Values estimated by a neural network for known or invented materials (not first-principles results):

According to ML-r2SCAN meta-GGA, ScSi on AlSb(110) has an interface energy of 0.56 J/m².
At the ML-r2SCAN meta-GGA level, the PtSi/In₂AsP(110) contact shows an interface energy of 0.65 J/m².
At the ML-r2SCAN meta-GGA level, the ZrOs₂/4H-SiC(0001̄) contact shows an interface energy of 1.12 J/m².
According to ML-r2SCAN meta-GGA, the YNi₃/AlSb(110) contact has an interface energy of 0.06 J/m².
According to ML-r2SCAN meta-GGA, the YPt₃/AlGaN₂(101̄0) contact has an interface energy of 1.14 J/m².
At the ML-r2SCAN meta-GGA level, the V₂AlC/O-terminated diamond(001) contact shows an interface energy of -4.56 J/m².
According to ML-r2SCAN meta-GGA, the AgZn/Si(001) contact has an interface energy of 0.96 J/m².
At the ML-r2SCAN meta-GGA level, Ti2Ga3 on BeTe(110) shows an interface energy of 0.92 J/m².
At the ML-r2SCAN meta-GGA level, the NbN/SiGe(110) contact shows an interface energy of 0.73 J/m².
At the ML-r2SCAN meta-GGA level, the Cr₃Ga/α-Ga₂O₃(0001) contact shows an interface energy of 1.91 J/m².
At the ML-r2SCAN meta-GGA level, the HfAl₃/4H-SiC(0001) contact shows an interface energy of 1.81 J/m².
According to ML-r2SCAN meta-GGA, the Zr₂Ni/GaN(0001̄) contact has an interface energy of -1.82 J/m².
At the ML-r2SCAN meta-GGA level, RuSb on Si(110), with segregated Cl shows an interface energy of -0.24 J/m².
At the ML-r2SCAN meta-GGA level, NbPt2 on Ga2AsSb(001) shows an interface energy of 0.80 J/m².
At the ML-r2SCAN meta-GGA level, Ta3Au on Ga2AsSb(001) shows an interface energy of 0.76 J/m².
At the ML-r2SCAN meta-GGA level, the MgAg/SiGe(001) contact shows an interface energy of 0.72 J/m².
At the ML-r2SCAN meta-GGA level, the YB₁₂/O-terminated diamond(111) contact shows an interface energy of -5.91 J/m².
At the ML-r2SCAN meta-GGA level, the HfSi/ZnTe(110) contact shows an interface energy of 1.03 J/m².
According to ML-r2SCAN meta-GGA, the SrSi/ZnS(110) contact has an interface energy of -1.45 J/m².
At the ML-r2SCAN meta-GGA level, La2Sb on ZnTe(110) shows an interface energy of -1.42 J/m².
According to ML-r2SCAN meta-GGA, the LaRh₃/GaAs(110) contact has an interface energy of -0.39 J/m².
According to ML-r2SCAN meta-GGA, the Pd₅In₃/Si(001) contact, with segregated Pd has an interface energy of 0.24 J/m².
According to ML-r2SCAN meta-GGA, the ScCu/Si(111) contact, with segregated P has an interface energy of -0.77 J/m².
At the ML-r2SCAN meta-GGA level, the YPt₃/3C-SiC(001) contact shows an interface energy of 0.90 J/m².